Machine-learning estimates, not calculations

{"formula": "Fm-3m Co(111)/Pnma Sn2S3(001) interface", "xc": "ML-predicted r2SCAN+rVV10", "remark": "this method failed a lab check: work of separation", "separation work [J/m²]": 1.7}
{"formula": "Pm-3m FeNi3(100) on R-3m BaTiF6(10-10)", "xc": "ML-predicted r2SCAN+rVV10", "remark": "this method failed a lab check: work of separation", "separation work [J/m²]": 0.7}